# Learned estimates of DFT results for known or invented materials (not simulated directly)

## Al₀.₁₂₅Ga₀.₈₇₅As₀.₆₂₅Sb₀.₃₇₅/In₀.₅Al₀.₀₆₂₅Ga₀.₄₃₇₅As heterojunction on InAs(110)
ML-HSE06+SOC results
remark: this method failed a lab check
hole barrier from the first layer into the second: 0.29 eV

## Cu₂₀Sr₁₀GeSi₈O₃₆(O₂)₂ (001) [P1]
ML-r2SCAN meta-GGA results
surface energy: 0.76 J/m2

## ThIr₅(101̄0) (P6/mmm)/Ni₃C(101̄4) (R3̄c) interface
ML-r2SCAN+rVV10 results
remark: this method failed a lab check
work of separation: 4.49 J/m²

## Ga₂GeB₂O₈ [P2₁/c], Ag_B, optimal growth conditions for forming the defect
ML-r2SCAN with HSE06 band edges results
remark: further charges may be stable
formation energy with Fermi level in mid gap: 4.12 eV